Estimates, from a fitted model

# ML-estimated highest zone-center phonon frequency [cm⁻¹]; ML-estimated Debye temperature [K]; ML-estimated bulk modulus [GPa]
TmAl₂P₃ is 432 395 80
ZnW₀.₁₈Se₀.₈₂O₄ is 951 353 69
PtAs₂S₆Co is 412 232 29.1
LiNiAs is 342 307 77
Eu₀.₂₅Li₀.₇₅B₆ is 1279 894 150
PrBiPt is 140 204 102
Na2Te5 is 177 145 16.8
Sr2Fe0.3Ni0.7TeO6 is 754 406 143
Mn₀.₉₂Co₀.₀₈O is 416 495 146
Sc₅As₄Se is 255 379 84
YbGa3(BO3)4 (space group R32) is 1331 584 172
Cu(HS)2 is 2461 289 30.9
CrN₃ is 1455 576 91
Sr1.88La0.12CrWO6 is 792 468 164
AgSeO₄ is 873 236 38.3
SrSn₀.₉₅Ru₀.₀₅O₃ is 752 499 168
K₂PtN₂ is 1042 236 38.2
Mg₂GeS₄ is 440 375 56
NK4IO4 is 1157 203 21.2
TiIn₀.₀₇O₀.₉₃ is 598 590 192
Cs0.2Rb0.8Br is 96.9 134 14.2
Rb2RuF6 is 597 221 23.9
Tc₀.₂₅Pb₀.₇₅O₂ is 842 220 65
CuSeO₄ is 937 341 54